Task: estimate the ML-r²SCAN with HSE06 band edges result for Fe in contact with c-BN(001) (remark: this method failed a lab check).
Answer: n-SBH 3.28 eV